Machine-learning estimates, not calculations

1. corundum (alumina), defect pair of an arsenic dopant on an aluminum site and copper in an interstitial position: ML-estimated HSE06 hybrid DFT binding energy of the complex (energy cost of separating the pair) for neutral pair from neutral constituents 2.93 eV
2. monoclinic hafnium oxide, defect pair of lithium in an interstitial position and lithium in an interstitial position: ML-HSE06 hybrid DFT binding energy of the complex (energy cost of separating the pair) for Li$_\text{i}$ (q = -1) + Li$_\text{i}$ (q = +1) ⇌ (Li$_\text{i}$–Li$_\text{i}$) (q = 0) 0.75 eV
3. m-zirconia, defect pair of a hafnium dopant on a zirconium site and a tin dopant on a zirconium site: ML-predicted HSE06 hybrid DFT binding energy of the complex (energy cost of separating the pair) for Hf$_\text{Zr}$ (q = 0) + Sn$_\text{Zr}$ (q = 0) ⇌ (Hf$_\text{Zr}$–Sn$_\text{Zr}$) (q = 0) 0 eV
4. beta-Si3N4 (P63/m), Ta on Si's site next to a vacancy of N: surrogate HSE06 hybrid DFT binding energy of the complex (energy cost of separating the pair) for Ta$_\text{Si}$ (q = +1) + V$_\text{N}$ (q = 0) ⇌ (Ta$_\text{Si}$–V$_\text{N}$) (q = +1) 1.77 eV
5. β-Ga2O3 (C2/m), B on Ga's site next to Cl on O's site: estimated HSE06 hybrid DFT binding energy of the complex (energy cost of separating the pair) for neutral pair from neutral constituents 0.84 eV
6. MgO (Fm-3m), interstitial Be next to interstitial Ni: estimated HSE06 hybrid DFT binding energy of the complex (energy cost of separating the pair) for Fermi level in the middle of the gap -0.42 eV
7. monoclinic IGZO (P2/m), defect pair of a gallium-on-zinc antisite defect and sodium in an interstitial position, chemically ordered alloy: ML-HSE06 hybrid DFT binding energy of the complex (energy cost of separating the pair) for Ga$_\text{Zn}$ (q = +1) + Na$_\text{i}$ (q = +1) ⇌ (Ga$_\text{Zn}$–Na$_\text{i}$) (q = +2) -0.49 eV
8. 2H-molybdenum disulfide, defect pair of a tin dopant on a molybdenum site and nitrogen in an interstitial position: ML-HSE06 hybrid DFT binding energy of the complex (energy cost of separating the pair) for Fermi level in the middle of the gap 1.09 eV